Surrogate-model predictions

compound, symmetry, system, functional, remark, result
low quartz (silica), -, N–Li complex (Nᵢ–Li_Si), estimated DFT-HSE06, -, "E_b (E_F at the CBM, energy cost of separating the pair) -1.68 eV"
o-hafnium oxide, "Pca2₁, No. 29", Ta–P complex (Ta_Hf–P_Hf), ML-estimated DFT-HSE06, shallow levels aren't counted, ε(-1/-2) − E_v 4.94 eV
wurtzite aluminum nitride, -, O–Ba complex (Oᵢ–Ba_Al), ML-DFT-HSE06, -, "E_b (Ba_Al⁺¹ + Oᵢ⁺¹ ⇌ (Ba_Al-Oᵢ)⁺², energy cost of separating the pair) 1.03 eV"
hexagonal lanthanum oxide, "P3̄m1, No. 164", Ge–Ca complex (Ge_La–Ca_La), ML-estimated DFT-HSE06, -, "E_b (Ca_La⁻¹ + Ge_La⁻³ ⇌ (Ca_La-Ge_La)⁻⁴, energy cost of separating the pair) -0.18 eV"
GaAs, F-43m, "Ni migration by the interstitial mechanism, zinc-blende, charge +2", estimated DFT-r2SCAN, -, migration barrier 0.6 eV
beta-Ga2O3, C2/m, F on O's site next to interstitial K, ML-DFT-HSE06, -, "E_b (F_O⁺¹ + Kᵢ⁺¹ ⇌ (F_O-Kᵢ)⁺², energy cost of separating the pair) -0.36 eV"
4H-silicon carbide, -, Pd–Al complex (Pd_C–Al_Si), estimated DFT-HSE06, -, "E_b (E_F at the VBM, energy cost of separating the pair) 1.91 eV"
argutite (germanium dioxide), -, Nb–K complex (Nb_Ge–K_Ge), ML-predicted DFT-HSE06, -, "E_b (K_Ge⁻¹ + Nb_Ge⁺¹ ⇌ (K_Ge-Nb_Ge)⁰, energy cost of separating the pair) 0.95 eV"
zinc telluride, "F4̄3m, No. 216", Si–Si complex (Si_Zn–Si_Zn), ML-DFT-HSE06, -, "E_b (neutral pair from neutral constituents, energy cost of separating the pair) 0.59 eV"
zincblende indium phosphide, "F4̄3m, No. 216", Cd–As complex (Cd_In–As_In), ML-DFT-HSE06, -, "E_b (As_In⁺² + Cd_In⁻¹ ⇌ (As_In-Cd_In)⁺¹, energy cost of separating the pair) 0.65 eV"
monoclinic zirconia, -, Nb–Mg complex (Nb_Zr–Mg_Zr), ML-DFT-HSE06, shallow levels aren't counted, E_c − ε(-2/-3) 0.37 eV
cuprite (cuprous oxide), -, Co–C complex (Coᵢ–C_Cu), ML-DFT-HSE06, -, "E_b (C_Cu⁻¹ + Coᵢ⁰ ⇌ (C_Cu-Coᵢ)⁻¹, energy cost of separating the pair) 1.77 eV"
rhombohedral yttrium oxyfluoride, -, "V_Y-mediated Fe_Y diffusion, q=-4", surrogate DFT-r2SCAN, -, migration barrier 2.71 eV
2H-tungsten diselenide, -, Li–Be complex (Li_W–Be_W), ML-estimated DFT-HSE06, shallow levels aren't counted, ε(0/-1) − E_v 0.36 eV
carbon, "Fd3̄m, No. 227", Cu–P complex (Cuᵢ–P_C), surrogate DFT-HSE06, -, "E_b (P_C⁺¹ + Cuᵢ⁺¹ ⇌ (P_C-Cuᵢ)⁺², energy cost of separating the pair) -1.3 eV"
wurtzite ZnO, P63mc, La on Zn's site next to interstitial Fe, surrogate DFT-HSE06, -, "E_b (E_F at the CBM, energy cost of separating the pair) 0.04 eV"
rutile tin dioxide, -, "K interstitial migration, q=+1", ML-DFT-r2SCAN, -, migration barrier 0.42 eV
bulk 2H-tungsten disulfide, -, "Sb interstitial migration, q=+1", ML-estimated DFT-r2SCAN, -, migration barrier 1.01 eV
fluorite-type calcium fluoride, -, "Hf interstitial migration, q=+4", ML-DFT-HSE06, -, migration barrier 2.87 eV
alpha-gallium nitride, -, Cu–Sb complex (Cuᵢ–Sb_Ga), ML-predicted DFT-HSE06, shallow levels aren't counted, ε(+3/+1) − E_v 1.97 eV
HfZrO4, Pc, "B on Hf's site next to Be on Hf's site, an ordered alloy", surrogate DFT-HSE06, shallow levels aren't counted, ε(0/-1) − E_v 1.37 eV
beta-Si3N4, P63/m, Ga on Si's site next to interstitial Be, ML-estimated DFT-HSE06, -, "E_b (Ga_Si⁻¹ + Beᵢ⁰ ⇌ (Ga_Si-Beᵢ)⁻¹, energy cost of separating the pair) 0.28 eV"
rhombohedral lithium tantalate, -, "S interstitial migration, q=+2", ML-predicted DFT-r2SCAN, -, migration barrier 1.36 eV
zincblende gallium phosphide, -, H–Ca complex (Hᵢ–Ca_Ga), ML-estimated DFT-HSE06, -, "E_b (Ca_Ga⁻¹ + Hᵢ⁻¹ ⇌ (Ca_Ga-Hᵢ)⁻², energy cost of separating the pair) -0.19 eV"